Surrogate-model predictions

Formula, Functional, Remark, Result
tetragonal AgInSe₂(110)/tetragonal AgAlTe₂(110) interface, estimated r2SCAN+rVV10, -, ideal work of separation (W_sep) 0.9 J m-2
Fm-3m RbF(100) on P-3m1 Er2O2Se(0001), estimated r2SCAN+rVV10, -, ideal work of separation (W_sep) 0.4 J m-2
trigonal AlPO₄(0001)/tetragonal Sr₄As₂O(101) interface, estimated r2SCAN+rVV10, -, ideal work of separation (W_sep) 2 J m-2
P63/mcm Ti5Si3(10-10) on P-6m2 ZrTe(10-11), estimated r2SCAN+rVV10, -, ideal work of separation (W_sep) 2.9 J m-2
rhombohedral LiNbO₃(112̄0)/tetragonal Na₂HgO₂(001) interface, estimated r2SCAN+rVV10, -, ideal work of separation (W_sep) 0.4 J m-2
rhombohedral Th₃N₄(0001)/triclinic CaGe₂O₅(100) interface, estimated r2SCAN+rVV10, -, ideal work of separation (W_sep) 1.3 J m-2
hexagonal YCu₅(112̄1)/cubic Fe(110) interface, estimated r2SCAN+rVV10, -, ideal work of separation (W_sep) 3.5 J m-2
cubic Pt(100)/tetragonal KN₃(001) interface, estimated r2SCAN+rVV10, this method failed a lab check: work of separation, ideal work of separation (W_sep) 1.1 J m-2
hexagonal Zn(0001)/cubic DyH₂(111) interface, estimated r2SCAN+rVV10, -, ideal work of separation (W_sep) 1.5 J m-2
Fm-3m YH2(110) on P-6m2 MoP(10-11), estimated r2SCAN+rVV10, -, ideal work of separation (W_sep) 2.3 J m-2
cubic SrPd₂(111)/hexagonal Co(0001) interface, estimated r2SCAN+rVV10, -, ideal work of separation (W_sep) 2.1 J m-2
Ca(001) on top of wolframite-structured MgWO₄(010), estimated r2SCAN+rVV10, this method failed a lab check: a work of adhesion's change between two substrates, separation work 1.4 J m-2